Estimates from a network trained on simulations for materials that may not exist:

When non-crystalline Si0.76Mg0.13B0.11O0.59N0.82 is calculated with ML-r2SCAN+rVV10 (remark: a learned potential made the glass), the energy of formation from the elements is -1.76 eV per atom.
We ran ML-r²SCAN on a (121) slab of N1 Re1 Rh2 in Pnma and found that its WF is 5.08 eV.
When Ge4 Y2 Zr3 in P41212 is calculated with ML-r²SCAN, the rigidity modulus is 69 GPa.
When Ca4Ag5Sn3GeRu in I-4 is calculated with ML-GGA-PBEsol, the ΔHf is -0.33 eV per atom.
When ZrC(110) covered by CuAu(101) is calculated with ML-r2SCAN+rVV10 (remark: this method failed a lab check), the work of separation (WoS) is 3.08 J/m2.
We ran ML-r²SCAN on Sn in Mo at 700 K and found that its grain boundary segregation free energy is -0.91 eV.
When the 1L WS2/Y(0001) interface is calculated with ML-r2SCAN+rVV10, the unrelaxed separation energy per unit area is 1.77 J/m2.
We ran ML-r²SCAN on Pt6 Ti1 Y1 in Im-3m and found that its plasma energy is 3.54 eV.
We ran ML-r2SCAN+rVV10 on orthorhombic Ba2ZnSb2(010) on a C49 ZrSi2(021) substrate (remark: this method failed a lab check) and found that its work of interfacial separation is 0.97 J/m2.
We ran ML-HSE on BaHf3Zn2Sb6 in R-3m and found that its predicted bandgap is 0.00 eV.
When Au2 O8 Sr5 in I4/mmm is calculated with ML-r2SCAN and PBEsol, the optical dielectric constant is 4.90.
We ran ML-r2SCAN with HSE06 band edges on Er3Si5 on AlAs(001) (remark: this method failed a lab check; 4f levels left out) and found that its n-type SBH is 0.58 eV.
We ran ML-r2SCAN+rVV10 on Ta2O5(100) covered by Rh(111) (remark: this method failed a lab check) and found that its work of separation (WoS) is 1.27 J/m2.
When amorphous Te39La31Ta30 oxide is calculated with ML-HSE (remark: a learned potential made the glass), the predicted band gap (tail states included) is 4.14 eV.
We ran ML-HSE06 + spin-orbit coupling on the In0.875Al0.125As0.5625P0.4375/InSb0.625P0.375 interface grown on GaAs0.375Sb0.625(001) (remark: this method failed a lab check) and found that its electron barrier from In0.875Al0.125As0.5625P0.4375 into InSb0.625P0.375 is 0.16 eV.
When In0.375Ga0.625As0.8125P0.1875/In0.625Ga0.375P on GaAs(001) is calculated with ML-HSE06 + spin-orbit coupling (remark: this method failed a lab check), the electron barrier from In0.375Ga0.625As0.8125P0.1875 into In0.625Ga0.375P is 0.25 eV.
When largely disordered RuTl on amorphous SiO2 is calculated with ML-r²SCAN (remark: a learned potential made the glass; this method failed a lab check), the EWF is 3.82 eV.
We ran ML-r²SCAN on Ag3 Au1 La2 Pd4 in R-3m and found that its ΔHf is -0.53 eV per atom.
We ran ML-r2SCAN with HSE06's shift on amorphous Al53Lu47 oxide (remark: a learned potential made the glass; this method failed a lab check) and found that its predicted optical gap E_opt from Tauc extrapolation is 5.46 eV.
When Mn1 Ni4 O12 Sn3 in Im-3m is calculated with ML-HSE, the optical dielectric constant is 5.04.
When the point defect v(Si)^{×} in Ge1 Si1 in F-43m (Si-rich) is calculated with ML-r²SCAN, the defect formation enthalpy ΔHf is 3.26 eV.
We ran ML-r²SCAN on V4AuC2Sb in P-6m2 and found that its rigidity modulus is 75 GPa.
When Cs1 Pt2 S3 in R-3m is calculated with ML-optB86b-vdW, the predicted bandgap is 1.20 eV.
When a pair of Ni_Zn and Zn_Ni antisite defects in Ni1 O8 Zn7 in P3m1 (charge: 0) is calculated with ML-r²SCAN, the ΔE for site exchange of a nearby atom pair is 0.03 eV.
When Co2 Li4 O10 Si3 in C2/c is calculated with ML-r2SCAN+U, the CBM effective mass is 27.1 mₑ.
When La3 N3 Pt2 Si2 in I4/mmm is calculated with ML-r²SCAN, the compression modulus is 152 GPa.
When amorphous Si57Sr24Y19 oxide is calculated with ML-r²SCAN (remark: a learned potential made the glass), the form. energy is -3.22 eV per atom.
When a-Co55Sr26La19 (at.%) is calculated with ML-r²SCAN (remark: a learned potential made the glass), the energy of formation from the elements is 0.10 eV per atom.
We ran ML-r2SCAN+rVV10 on NaTlCdCl6 in P-31c and found that its CBM effective mass is 0.94 mₑ.
We ran ML-r2SCAN+rVV10 on non-crystalline Sb4Te57S39 (at.%) (remark: a learned potential made the glass) and found that its Young's modulus of elasticity is 17.5 GPa.
We ran ML-HSE on the point defect v(H) in Fr2 H6 Mn1 Na1 in Pbcn (remark: further charges may be stable) and found that its trap level Et − Ev (0/-) is 2.50 eV.
When P63/mmc Hf(0001) on P42/mnm GeO2(110) is calculated with ML-r2SCAN+rVV10 with HSE06 band edges (remark: this method failed a lab check), the n-type SBH is -0.07 eV.